| Compound | Space group | System | Functional | Result |
|---|---|---|---|---|
| Na6Li2Mn3GaF17 | #2 | - | ML-r2SCAN+U | E_f -2.99 eV per atom |
| titanium iridium sulfide Ti3IrS6 | #148 | (3-1-21) surface | ML-r²SCAN | r²SCAN adsorption energy of S -0.67 eV |
| Mg3Rh4Al intermetallic | #123 | - | ML-r²SCAN | compression modulus 147 GPa |
| CeCu4Al8 intermetallic | #139 | (100) surface | ML-RPBE | ΔE_CO* (RPBE) -0.90 eV |